# Values estimated by a neural network for real and hypothetical materials

According to ML-r2SCAN with HSE06's shift, amorphous Sn0.6Al0.29Ga0.07Ti0.04O1.82 (remark: a learned potential made the glass; this method failed a lab check) has a predicted Eg (Tauc) of 2.92 eV.

At the ML-r2SCAN with HSE06's shift level, amorphous Ge34S28Sb38 (remark: a learned potential made the glass; this method failed a lab check) shows a predicted Eg (Tauc) of 0.33 eV.

According to ML-r2SCAN with HSE06's shift, amorphous HfAlOxNy (Hf:Al = 89:11, O:N = 50:50) (remark: a learned potential made the glass; this method failed a lab check) has a predicted Eg (Tauc) of 3.28 eV.

At the ML-r2SCAN with HSE06's shift level, amorphous Ta0.73Si0.19Ti0.08O2.365 (remark: a learned potential made the glass; this method failed a lab check) shows a predicted Eg (Tauc) of 4.65 eV.

At the ML-r2SCAN with HSE06's shift level, amorphous LaZrOxNy (La:Zr = 60:40, O:N = 72:28) (remark: a learned potential made the glass; this method failed a lab check) shows a predicted Eg (Tauc) of 3.31 eV.

According to ML-r2SCAN with HSE06's shift, amorphous Hf0.63Ba0.23Mg0.14O1.63 (remark: a learned potential made the glass; this method failed a lab check) has a predicted Eg (Tauc) of 5.49 eV.

According to ML-r2SCAN with HSE06's shift, amorphous Al0.74Zr0.26O1.63 (remark: a learned potential made the glass; this method failed a lab check) has a predicted Eg (Tauc) of 5.54 eV.

According to ML-r2SCAN with HSE06's shift, amorphous Ti70Nb20Al10 oxide (remark: a learned potential made the glass; this method failed a lab check) has a predicted Eg (Tauc) of 4.06 eV.

At the ML-r2SCAN with HSE06's shift level, amorphous Si0.57Sr0.22Zn0.16Ge0.05O1.62 (remark: a learned potential made the glass; this method failed a lab check) shows a predicted Eg (Tauc) of 5.24 eV.

At the ML-r2SCAN with HSE06's shift level, amorphous SiBaOxNy (Si:Ba = 68:32, O:N = 28:72) (remark: a learned potential made the glass; this method failed a lab check) shows a predicted Eg (Tauc) of 3.86 eV.

According to ML-r2SCAN with HSE06's shift, amorphous TaPOxNy (Ta:P = 75:25, O:N = 54:46) (remark: a learned potential made the glass; this method failed a lab check) has a predicted Eg (Tauc) of 3.32 eV.

According to ML-r2SCAN with HSE06's shift, amorphous Ti0.89P0.11O2.055 (remark: a learned potential made the glass; this method failed a lab check) has a predicted Eg (Tauc) of 4.04 eV.

At the ML-r2SCAN with HSE06's shift level, amorphous Hf0.52Nb0.48O2.24 (remark: a learned potential made the glass; this method failed a lab check) shows a predicted Eg (Tauc) of 4.30 eV.

At the ML-r2SCAN with HSE06's shift level, amorphous SiMgYBOxNy (Si:Mg:Y:B = 59:20:15:6, O:N = 82:18) (remark: a learned potential made the glass; this method failed a lab check) shows a predicted Eg (Tauc) of 5.48 eV.

At the ML-r2SCAN with HSE06's shift level, amorphous La0.67Hf0.29Si0.04O1.665 (remark: a learned potential made the glass; this method failed a lab check) shows a predicted Eg (Tauc) of 5.28 eV.

According to ML-r2SCAN with HSE06's shift, amorphous La79Hf21 oxynitride with 5% N (remark: a learned potential made the glass; this method failed a lab check) has a predicted Eg (Tauc) of 4.02 eV.

At the ML-r2SCAN with HSE06's shift level, amorphous Te0.64Pb0.36O1.64 (remark: a learned potential made the glass; this method failed a lab check) shows a predicted Eg (Tauc) of 3.53 eV.

According to ML-r2SCAN with HSE06's shift, amorphous As65Ge35 (remark: a learned potential made the glass; this method failed a lab check) has a predicted Eg (Tauc) of 0.70 eV.

At the ML-r2SCAN with HSE06's shift level, amorphous ZrHfAlOxNy (Zr:Hf:Al = 52:39:9, O:N = 19:81) (remark: a learned potential made the glass; this method failed a lab check) shows a predicted Eg (Tauc) of 2.77 eV.

At the ML-r2SCAN with HSE06's shift level, amorphous HfSiAlOxNy (Hf:Si:Al = 78:15:7, O:N = 50:50) (remark: a learned potential made the glass; this method failed a lab check) shows a predicted Eg (Tauc) of 3.47 eV.

According to ML-r2SCAN with HSE06's shift, amorphous Ge53P16In11S20 (remark: a learned potential made the glass; this method failed a lab check) has a predicted Eg (Tauc) of 0.52 eV.

According to ML-r2SCAN with HSE06's shift, amorphous Si0.53Y0.29Ti0.18O1.855 (remark: a learned potential made the glass; this method failed a lab check) has a predicted Eg (Tauc) of 4.55 eV.

At the ML-r2SCAN with HSE06's shift level, amorphous SiAlOxNy (Si:Al = 85:15, O:N = 29:71) (remark: a learned potential made the glass; this method failed a lab check) shows a predicted Eg (Tauc) of 4.90 eV.

According to ML-r2SCAN with HSE06's shift, amorphous Al0.67K0.22Lu0.11O1.28 (remark: a learned potential made the glass; this method failed a lab check) has a predicted Eg (Tauc) of 5.20 eV.

According to ML-r2SCAN with HSE06's shift, amorphous BaZrLaOxNy (Ba:Zr:La = 51:33:16, O:N = 72:28) (remark: a learned potential made the glass; this method failed a lab check) has a predicted Eg (Tauc) of 3.10 eV.

According to ML-r2SCAN with HSE06's shift, amorphous Na0.75Si0.25O0.875 (remark: a learned potential made the glass; this method failed a lab check) has a predicted Eg (Tauc) of 4.27 eV.

At the ML-r2SCAN with HSE06's shift level, amorphous SiMgOxNy (Si:Mg = 71:29, O:N = 89:11) (remark: a learned potential made the glass; this method failed a lab check) shows a predicted Eg (Tauc) of 5.92 eV.

According to ML-r2SCAN with HSE06's shift, amorphous Pb60Bi24W9La7 oxide (remark: a learned potential made the glass; this method failed a lab check) has a predicted Eg (Tauc) of 2.86 eV.

According to ML-r2SCAN with HSE06's shift, amorphous HfZrOxNy (Hf:Zr = 81:19, O:N = 62:38) (remark: a learned potential made the glass; this method failed a lab check) has a predicted Eg (Tauc) of 3.36 eV.

At the ML-r2SCAN with HSE06's shift level, amorphous As15Ge37Se48 (remark: a learned potential made the glass; this method failed a lab check) shows a predicted Eg (Tauc) of 1.07 eV.

At the ML-r2SCAN with HSE06's shift level, amorphous Ga34Ge23Te43 (remark: a learned potential made the glass; this method failed a lab check) shows a predicted Eg (Tauc) of 0.76 eV.

At the ML-r2SCAN with HSE06's shift level, amorphous Sb10Se29Sr51Te10 (remark: a learned potential made the glass; this method failed a lab check) shows a predicted Eg (Tauc) of 1.97 eV.